{"formula": "Cd9Zn2TlPTe11", "sg": "P3m1", "xc": "ML-HSEsol", "estimated VBM–CBM gap [eV]": 0.89}
{"formula": "Ag₂CdO₄", "sg": "I4₁/a", "case": "scandium-on-cadmium substitution", "xc": "ML-HSE", "remark": "further charges may be stable", "donor level (1+/0) above E_v [eV]": 2.01}